cubic SrN2O6(100) on top of SiO2(001) (I-42d) by ML-r2SCAN+rVV10 with HSE06 band edges → VBO (film relative to the substrate) 0.62 eV
CdSiP2 [I-42d], In on Cd's site by ML-r2SCAN with HSE06 band edges (remark: further charges may be stable) → E(+/0) - E_VBM 2.00 eV